Estimates, from a fitted model

# ML-estimated volume per atom [Å³]; ML-estimated Debye temperature [K]; ML-estimated total thermal conductivity [W/(m K)]; ML-estimated formation enthalpy [eV/atom]; ML-estimated bulk modulus [GPa]
GdGe₃Pd₂ is 18.13 280 9.5 -0.72 112
NdP₂S₆ is 23.3 240 1.51 -1.0 32.0
P₂S₅O₁₃ is 15.82 240 3.44 -1.5 12.9
CuAlSH is 13.95 380 3.90 -0.52 64
Ba₃Ge₂Te₇ is 36.6 150 0.62 -1.1 23.4
trigonal B₂CF₂ (P3̄m1, #164) is 11.52 420 14.1 -1.7 24.0
H₁₃C₆OCl₂ is 9.69 260 1.75 -0.24 9.2
Na3Ho3Te2O12 is 12.86 440 2.19 -2.6 115
Sn₃NiNa₂S₈ is 22.6 240 1.13 -0.71 35.0
Na1.9K0.1ZrSi4O11 is 13.12 540 2.08 -3.1 67
HgInAlSe4 is 26.7 190 0.95 -0.69 37.0
TbCl₃O₉ is 14.66 260 1.69 -0.73 30.9
CdO₂ is 12.43 370 5.7 -0.8 131
SeH₆C₂NCl₃O is 13.99 200 1.13 -0.39 10.1
Na3KSn2Si12O30 is 13.04 550 2.36 -2.9 81
Sn₆Pt₃Li₁₇ is 16.37 300 27.3 -0.53 46.3
InBiNi₂P₂O₁₀ is 11.70 450 2.22 -2.0 116
PrNaP₄O₁₂ is 12.99 440 1.85 -2.8 61
monoclinic SbSr₂BrO₇ (P2₁/c, #14) is 15.00 350 1.31 -1.9 68
Gd₂EuBrO₄ is 17.01 290 2.97 -3.5 87
NiCuCsF₅ is 15.71 250 1.50 -2.3 30.6
ReB₃Rh is 9.43 580 54 -0.34 320
EuN₆O₁₀ is 13.89 240 2.09 -0.66 20.8
AlLu is 22.3 260 17.0 -0.45 75
Na₁₀ZrC₄Cl₄O₂ is 18.36 320 1.49 -1.3 31.9
Ga₇Ba₇F₃₄ is 14.08 310 1.90 -3.5 45.9
monoclinic KAgS₃Cu₃O₁₃ (C2/c, #15) is 12.62 340 1.73 -1.4 50
CsSrPrAs2S8 is 27.1 210 0.65 -1.2 25.5
Nb₂MgSmO₈ is 12.18 450 1.79 -3.2 152
Ca₃C₃I₂ is 23.7 250 2.68 -0.9 38.2
Pb2S(OH)6 is 11.70 220 0.92 -1.1 28.1
Cr₃Li₁₁Ge₆Se₂O₂₈ is 11.00 530 2.42 -2.1 87